At the ML-r2SCAN+rVV10 level, In₅P₃S₃ in Fm3̄m shows a C11 of 128 GPa. At the ML-r²SCAN level, CuPdSc in Cmcm shows a C11 of 170 GPa. According to ML-r²SCAN, Pt₇Sn₇ZnTi₁₇ in Amm2 has a C11 of 235 GPa. At the ML-r²SCAN level, Y7Nb55Sn5 in P63/mmc shows a C11 of 208 GPa. According to ML-r2SCAN+rVV10, Na3NbTe4 in P-43m has a C11 of 15 GPa. At the ML-r2SCAN+rVV10 level, C₁₀H₁₀Cl₂Ru₂ in P1̄ shows a C11 of 37 GPa. According to ML-r2SCAN+rVV10, SnSb₂Te₄ in R3̄m has a C11 of 76 GPa. At the ML-r²SCAN level, ScSn3 in Cmcm shows a C11 of 116 GPa. At the ML-r2SCAN+rVV10 level, Sn₂Ba₂Se₂P in C2/m shows a C11 of 61 GPa. According to ML-r²SCAN, Ni₂In₂Mg₄La₃ in I4₁md has a C11 of 78 GPa. According to ML-r²SCAN, IrYN in P4₂/mmc has a C11 of 372 GPa. At the ML-r2SCAN+rVV10 level, TaY₂S₅ in P3̄ shows a C11 of 103 GPa.